## Dy₂HgSe₄ (Fd-3m), at 300 K
ML-r2SCAN+rVV10 results
isochoric heat capacity: 1.4 MJ/(m³ K)

## AlRhSe₃ (R3m), at 300 K
ML-r2SCAN+rVV10 results
isochoric heat capacity: 1.8 MJ/(m³ K)

## BeMn₂O₄ (I4₁/amd), at 300 K
ML-r2SCAN+U results
isochoric heat capacity: 3.0 MJ/(m³ K)

## K3Ga2(PO4)3 (Pna21), at 300 K
ML-r2SCAN+U results
isochoric heat capacity: 1.9 MJ/(m³ K)

## LiHo₃O₈ (Amm2), at 300 K
ML-r2SCAN+U results
isochoric heat capacity: 2.8 MJ/(m³ K)

## Ag₂NiSiS₄ (Fmm2), at 300 K
ML-r²SCAN results
isochoric heat capacity: 1.8 MJ/(m³ K)

## RbVF3 (P63/mmc), at 300 K
ML-r2SCAN+U+rVV10 results
isochoric heat capacity: 2.4 MJ/(m³ K)

## Hf₂N₂Se (P-3m1), at 300 K
ML-r²SCAN results
isochoric heat capacity: 2.2 MJ/(m³ K)

## TaO2F (Imma), at 300 K
ML-r²SCAN results
isochoric heat capacity: 2.1 MJ/(m³ K)

## MgMoO₄ (P-1), at 300 K
ML-r²SCAN results
isochoric heat capacity: 2.2 MJ/(m³ K)

## SrZnWO5 (C2/c), at 300 K
ML-r²SCAN results
isochoric heat capacity: 2.4 MJ/(m³ K)

## Y₂MgGeO₆ (Pmc2₁), at 300 K
ML-r²SCAN results
isochoric heat capacity: 2.7 MJ/(m³ K)